Predictions of a model fitted to DFT for known or invented materials (not simulated directly).

## BaCa2Y6O12 (P-6)
ML-DFT-r2SCAN results
maximum longitudinal piezoelectric stress coefficient: 0.21 C/m²

## Hf-Fe-Mo-Zn compound HfFeMoZn (P4mm)
ML-DFT-r2SCAN results
predicted energy gap including spin-orbit interaction: 0.00 eV

## HfTiMoAl (P4mm)
ML-DFT-r2SCAN results
incompressibility K: 140 GPa

## Al₂Te₄O₁₁ (P2₁/c)
ML-DFT-r2SCAN results
dE_g/dP: -16 meV/GPa

## Mg₅SiBi₃Au (P3̄m1)
ML-DFT-r2SCAN results
imaginary dielectric function ε2 (interband only) at 1 eV: 14.5

## Ba₃O₂Br₂ (Pnma)
ML-r2SCAN with spin–orbit coupling results
spin splitting ΔEVB: 0.00 meV

## Cd₃H₆C₁₀Br₈Cl₉ (P1̄)
ML-r2SCAN+rVV10 results
formation energy per atom including spin-orbit coupling: -0.33 eV per atom

## C26H32F4N4O2Pt (P-1)
ML-r2SCAN+rVV10 shifted to the HSE06 gap results
energy at which direct absorption first reaches 1 per micrometre: 3.88 eV

## SnO2 (C2/c), N on O's site
ML-DFT-HSE06 results
remark: further charges may be stable
E_CBM - E(0/-1): 0.61 eV

## HfRh2Ga5 (I4/mmm)
ML-DFT-r2SCAN results
imaginary dielectric function ε2 (interband only) at 0.75 eV: 32.7

## Pd₃PtPb₄Se₁₆ (palladium platinum lead selenide) (P3)
ML-r2SCAN with spin–orbit coupling results
linear spin-splitting coefficient for holes: 0.2330 eV Å

## ZnMn₄I₈ (zinc manganese iodide) (R3̄m)
ML-r2SCAN+U results
isochoric specific heat capacity (298 K): 0.246 J/(g K)

## NaBi₂F₁₂ (sodium bismuth fluoride) (P1̄)
ML-r2SCAN+rVV10 shifted to the HSE06 gap results
RI at 589 nm: 1.64

## SmPdHg (P-62m)
ML-DFT-r2SCAN results
rms electron group velocity at EF: 3.90 ×10⁵ m/s

## Ti₄Ge₃Ga (P4/mmm)
ML-DFT-r2SCAN results
imaginary dielectric function ε2 (interband only) at 1.25 eV: 24.3

## CrNiSF₅ (P1)
ML-r2SCAN+U and HSE06 results
largest thickness-shear coupling k²: 3.6 %

## Sr₂BiSnS₅ (strontium bismuth tin sulfide) (P1)
ML-r2SCAN+rVV10 results
maximum plasma energy ħω_p: 2.91 eV

## In0.4375Ga0.5625As/In0.3125Al0.6875As on InP(001)
ML-HSE06 with spin–orbit coupling results
predicted energy gap of In₀.₄₃₇₅Ga₀.₅₆₂₅As: 0.63 eV

## Sr3O2I2 (C2/m), (001) surface
ML-DFT-r2SCAN results
energy of occupied surface states above the valence band maximum: 0.184 eV

## MgPd2Pt4 (C2/m)
ML-DFT-r2SCAN results
electronic DOS at the Fermi energy: 1.05 per eV per atom

## Y-Cu-Ag compound Y₃Cu₈Ag (R3m)
ML-DFT-r2SCAN results
rms electron group velocity at EF: 3.05 ×10⁵ m/s

## Cs₂SiI₆O₁₈ (R3̄)
ML-r2SCAN shifted to the HSE06 gap results
α_direct at λ = 589 nm: 0.0 per μm

## Ca-Pt-Zn compound CaPt₄Zn₈ (I4/mmm)
ML-DFT-r2SCAN results
reflectance (λ = 650 nm): 72.9 %

## Hf3Ti11AgS22 (P-3m1)
ML-DFT-r2SCAN results
net spin moment: 0.001 μB per atom